Learned estimates of DFT results for real and hypothetical materials

compound & symmetry & system & theory & specific surface energy [J/m2] \\
\hline
Mg₁₅BeTe₃Se₁₃ & I4̄ & (211)-oriented surface & ML-DFT (r2SCAN) & 0.62 \\
Pt₃InGa₂ & P2₁/m & (102)-oriented surface & ML-DFT (r2SCAN) & 1.12 \\
Ge₂Ta₃O₁₀ & Pna2₁ & (010)-oriented surface & ML-DFT (r2SCAN) & 0.73 \\
MoAlSi & Fdd2 & (010)-oriented surface & ML-DFT (r2SCAN) & 2.17 \\
YCa₃ & Pm3̄m & (111)-oriented surface & ML-DFT (PBEsol) & 0.60 \\
Ti₂Zn₇Pt & P6₃/mmc & (101̄1)-oriented surface & ML-DFT (r2SCAN) & 1.46 \\
Cd2SeTe & Pna21 & (210) surface & ML-DFT (r2SCAN) & 0.28 \\
NaLiGd₂Si₄N₈ & Pca2₁ & (101)-oriented surface & ML-DFT (r2SCAN) & 1.74 \\